Machine-learning estimates, not calculations

{"formula": "polar orthorhombic HfO2", "sg": "Pca21", "case": "In on Hf's site next to P on Hf's site", "xc": "surrogate HSE06", "binding energy when E_F lies at mid-gap [eV]": 0.45}